Surrogate-model predictions

* corundum aluminum(III) oxide, vacancy-assisted diffusion of substitutional Mn on Al sites, 3- charge state: surrogate DFT-r2SCAN migration barrier 2.51 eV
* gallium monoarsenide (GaAs), interstitial vanadium diffusion, neutral charge state: ML-predicted DFT-r2SCAN migration barrier 1.23 eV
* aluminium arsenide (AlAs), Ca_i diffusion, 2+ charge state: ML-DFT-r2SCAN migration barrier 1.56 eV
* ZrSiO4 (I41/amd), Sn migration by the interstitial mechanism, zircon-type, charge +2: ML-estimated DFT-r2SCAN migration barrier 0.73 eV
* α-quartz silicon(IV) oxide, H_i diffusion, 1- charge state: estimated DFT-HSE06 migration barrier 0.73 eV
* polar orthorhombic hafnium(IV) oxide, vacancy-assisted diffusion of substitutional P on O sites, 1+ charge state: ML-estimated DFT-HSE06 migration barrier 1.68 eV
* zinc monoselenide (ZnSe), Ta_i diffusion, 3+ charge state: ML-predicted DFT-r2SCAN migration barrier 1.34 eV
* NiSi (Pnma), K migration by the vacancy mechanism, orthorhombic, on Si's site, paired with a vacancy of Si: estimated DFT-r2SCAN migration barrier 2.14 eV
* bixbyite diindium trioxide, vacancy-assisted diffusion of substitutional Re on In sites, 1+ charge state: surrogate DFT-r2SCAN migration barrier 3.09 eV
* fluorite-type calcium difluoride, Pt_i diffusion, 1+ charge state: ML-DFT-r2SCAN migration barrier 1.64 eV
* cadmium(II) telluride (CdTe), vacancy-assisted diffusion of substitutional W on Cd sites, 1- charge state: estimated DFT-HSE06 migration barrier 1.7 eV
* 4H-carborundum, vacancy-assisted diffusion of substitutional As on C sites, 2- charge state: ML-DFT-HSE06 migration barrier 3.56 eV